Surrogate-model predictions

{"formula": "YF3(010) on a RbIO3(11-20) substrate", "xc": "ML-r2SCAN+rVV10", "work of separation [J/m²]": 0.74}
{"formula": "RuB2(100) on a HfTe5(010) substrate", "xc": "ML-r2SCAN+rVV10", "work of separation [J/m²]": 1.06}
{"formula": "R-3m Sb(0001) on F-43m ScNiBi(110)", "xc": "ML-r2SCAN+rVV10", "remark": "this method failed a lab check: work of separation", "work of separation [J/m²]": 0.88}
{"formula": "HgF2(100) on a RuAs2(101) substrate", "xc": "ML-r2SCAN+rVV10", "work of separation [J/m²]": 2.1}
{"formula": "P2/c ZnWO4(110) on Fm-3m CaF2(111)", "xc": "ML-r2SCAN+rVV10", "work of separation [J/m²]": 0.69}
{"formula": "ZnCl2(010) on a Rh2S3(100) substrate", "xc": "ML-r2SCAN+rVV10", "work of separation [J/m²]": 0.95}
{"formula": "Rh(100) on a ScTe(10-11) substrate", "xc": "ML-r2SCAN+rVV10", "work of separation [J/m²]": 3.84}
{"formula": "YH2(111) on a Ti3Al(10-10) substrate", "xc": "ML-r2SCAN+rVV10", "work of separation [J/m²]": 2.19}